Output of a DFT surrogate for possibly hypothetical materials (not calculations).

amorphous Zr56Si34Ge10 oxide; ML-DFT (r2SCAN) (remark: a learned potential made the glass); static dielectric constant 12.7
C17H17NO2S (P21); ML-r2SCAN+rVV10; heat of formation -0.10 eV per atom
SrAuPt (P63/mmc), (10-12) surface; ML-DFT (r2SCAN); specific surface energy 0.79 J/m²
PKU-5 (Al4B6O15), Be on B's site; ML-r2SCAN with HSE06 band edges (remark: further charges may be stable); (0/1-) thermodynamic transition level above the valence band edge 2.20 eV
hexagonal VB2(10-11)/cubic Ti2C(111); ML-r2SCAN+rVV10 (remark: this method failed a lab check); work per unit area to separate the interface into two free surfaces 4.87 J/m²
amorphous Sn42Zn42Mg16 oxide; ML-r2SCAN+rVV10 (remark: a learned potential made the glass); ρ 5.86 g/cm³
Ta4SGe (P4/mcc); ML-r2SCAN, quasi-harmonic to first order; α_V/3 at 300 K (r2SCAN) 7.3 ppm/K
ScBaB4 (Pbam), boron–barium anti-site defect pair, charge: 0; ML-DFT (r2SCAN); formation energy of a pair of neighbouring anti-site defects 6.25 eV
Rh(100)/monolayer MoS2 contact; ML-r2SCAN+rVV10; work per unit area to rigidly separate the interface 1.91 J/m²
amorphous TiSiSrOxNy (Ti:Si:Sr = 47:40:13, O:N = 91:9); ML-DFT (r2SCAN) (remark: a learned potential made the glass); ΔE_f -2.87 eV per atom
amorphous SiO2–HfO2 dielectric stack incorporating an interlayer of tantalum oxide; ML-DFT (r2SCAN) (remark: a learned potential made the glass; this method failed a lab check; the HfO2 is largely crystalline); threshold-voltage change (ΔV_TH) -0.220 V
amorphous Sb23Ge31Sn15Te31; ML-r2SCAN+rVV10 (remark: a learned potential made the glass); ρ 5.86 g/cm³